These calculated values have been blurred a little, so none is exact

approximate HSE06 gives the C vacancy (VC) in 4H-SiC a transition level above valence band (+2/+1) of 1.72 eV.
approximate HSE06 gives interstitial F (Fᵢ) in α-quartz SiO₂ (remark: F_i can rearrange into a lower defect) a transition level above valence band (0/-1) of 2.39 eV.
approximate HSE06 gives a substitutional C atom paired with a substitutional Bi atom (CSi–BiSi) in Si a transition level above valence band (0/-1) of 0.49 eV.
approximate HSE06 predicts that an O self-interstitial paired with interstitial H (Oᵢ–Hᵢ) in monoclinic ordered Hf₀.₅Zr₀.₅O₂ (space group Pc) (an ordered alloy) has a transition level above valence band (+1/-1) of 2.07 eV.
approximate HSE06 gives substitutional S on the O site (SO) in monoclinic HfO₂ (space group P2₁/c) (remark: the host may rearrange around S_O(+6); S_O(+6) may not be converged) a transition level above valence band (+6/+4) of 0.72 eV.
approximate HSE06 gives the O vacancy paired with substitutional Hf on the Al site (VO–HfAl) in sapphire (Al₂O₃) a transition level above valence band (+2/+1) of 3.49 eV.